Cd₅Au₂Sr(121) (space group Immm) | ML-r2SCAN meta-GGA | work function 3.69 eV